According to ML-r2SCAN+rVV10, the (111) surface plane of CdY$_2$Se$_4$ (space group Fd$\bar{3}$m) (from the bulk band edges) has an ionization potential of 4.90 eV.
According to ML-r2SCAN, the (111) surface plane of Ir$_2$BeSe$_4$ (space group Fd$\bar{3}$m) (from the bulk band edges) has an ionization potential of 5.13 eV.
At the ML-HSE06 level, the (110) surface plane of TaCu$_2$TlS$_4$ (space group C2) (from the bulk band edges) shows an ionization potential of 5.53 eV.
According to ML-r2SCAN+rVV10, the (10$\bar{1}$4) surface plane of LuCsS$_2$ (space group R$\bar{3}$m) (from the bulk band edges) has an ionization potential of 4.49 eV.
According to ML-HSE06, the (110) surface plane of AgInS$_2$O$_8$ (space group C2/m) (from the bulk band edges) has an ionization potential of 9.04 eV.
According to ML-r2SCAN, the (012) surface plane of AuSbO$_4$ (space group P2$_1$/m) (from the bulk band edges) has an ionization potential of 7.85 eV.
According to ML-HSE06, the (010) surface of Ba4Ge3O10 (space group C2) (from the bulk band edges) has an ionization potential of 5.76 eV.
According to ML-HSE06, the (010) surface of Ca2ZnGa3Sn2N7 (space group Cc) (from the bulk band edges) has an ionization potential of 4.67 eV.
At the ML-HSE06 level, the (110) surface plane of wakefieldite (yttrium vanadate) (from the bulk band edges) shows an ionization potential of 8.93 eV.
At the ML-HSE06 level, the (100) surface plane of Al$_4$BaO$_7$ (space group Pmn2$_1$) (from the bulk band edges) shows an ionization potential of 7.04 eV.
At the ML-r2SCAN level, the (201) surface plane of NaNiSO$_4$F (space group C2/c) (from the bulk band edges) shows an ionization potential of 7.39 eV.
According to ML-r2SCAN, the (010) surface plane of In$_2$Al$_6$SrN$_{10}$ (space group C2/m) (from the bulk band edges) has an ionization potential of 4.67 eV.
At the ML-r2SCAN level, the (110) surface plane of bismuth tetroxide (space group C2/c) (from the bulk band edges) shows an ionization potential of 5.78 eV.
According to ML-r2SCAN, the (31-1) surface of RaPd2O3 (space group C2/c) (from the bulk band edges) has an ionization potential of 4.42 eV.
According to ML-r2SCAN, the (112) surface plane of NH$_4$Cd$_2$ClF$_4$ (space group Pmmn) (from the bulk band edges) has an ionization potential of 7.73 eV.
According to ML-r2SCAN, the (001) surface plane of Al$_4$Sr$_3$O$_9$ (space group P$\bar{1}$) (from the bulk band edges) has an ionization potential of 6.03 eV.